- Mg2Si2As3N [P-4m2]: ML-DFT (r2SCAN) bulk modulus 80 GPa
- K3TlAc2O6 [C2/m]: ML-hybrid DFT (HSE06) estimated band gap 2.80 eV
- amorphous Hf71Al17Y12 oxide: ML-r²SCAN+rVV10 (remark: a learned potential made the glass) formation energy -3.68 eV/atom
- InTaO4 in contact with 4H-SiC: ML-r²SCAN with hybrid band edges (remark: a learned potential made the glass; this method failed a lab check) electron barrier -0.61 eV